Surrogate-model predictions

LiGa(100) [Fd3̄m] on a Ru(101̄0) [P6₃/mmc] substrate | ML-r²SCAN+rVV10 | work of separation: 3.36 J/m²
Re(0001) [P6₃/mmc] on a BaMg₂P₂(0001) [P3̄m1] substrate | ML-r²SCAN+rVV10 (remark: this method failed a lab check: work of separation) | work of separation: 2.26 J/m²
Au(001)/baddeleyite-type ZrO₂(111) | ML-r²SCAN+rVV10 (remark: this method failed a lab check: a work of adhesion's change between two substrates) | work of separation: 0.73 J/m²
PdSi(111) [Pnma] on a MgPd(110) [Pm3̄m] substrate | ML-r²SCAN+rVV10 | work of separation: 2.6 J/m²
LaRu₂(100) [Fd3̄m] on a LaGaO₃(100) [Pnma] substrate | ML-r²SCAN+rVV10 (remark: this method failed a lab check: work of separation) | work of separation: 1.83 J/m²
Y₄C₅(010) [Pbam] on an Y₂C(0001) [R3̄m] substrate | ML-r²SCAN+rVV10 | work of separation: 2.83 J/m²
TiTc(100) [Pm3̄m] on a Sb₂Te₂Se(0001) [R3̄m] substrate | ML-r²SCAN+rVV10 (remark: this method failed a lab check: work of separation) | work of separation: 2.02 J/m²
PdGa(100) [P2₁3] on a PtTe₂(0001) [P3̄m1] substrate | ML-r²SCAN+rVV10 | work of separation: 1.02 J/m²
PtAs₂(100) [Pa3̄] on a KF(100) [Fm3̄m] substrate | ML-r²SCAN+rVV10 | work of separation: 0.24 J/m²
Nb₃Si₂(110) [P4/mbm] on a CaSb₂O₆(112̄0) [P3̄1m] substrate | ML-r²SCAN+rVV10 (remark: this method failed a lab check: work of separation) | work of separation: 3.88 J/m²
BaTiF₆(112̄0) [R3̄m] on a KAuO₂(001) [Pmmm] substrate | ML-r²SCAN+rVV10 | work of separation: 0.31 J/m²
ZrSi₂(010) [Cmcm] on an Ir(100) [Fm3̄m] substrate | ML-r²SCAN+rVV10 | work of separation: 5.75 J/m²
MgGeP₂(101) [I4̄2d] on an AgGaS₂(101) [I4̄2d] substrate | ML-r²SCAN+rVV10 | work of separation: 1.13 J/m²
MgAu(100) [Pm3̄m] on a NbP(103) [I4₁md] substrate | ML-r²SCAN+rVV10 | work of separation: 2.21 J/m²
I4/mmm NbPd3(101) on F-43m ScPdSb(110) | ML-r²SCAN+rVV10 (remark: this method failed a lab check: work of separation) | work of separation: 2.85 J/m²
Pm(0001) [P6₃/mmc] on a TbTe(100) [Fm3̄m] substrate | ML-r²SCAN+rVV10 | work of separation: 1.66 J/m²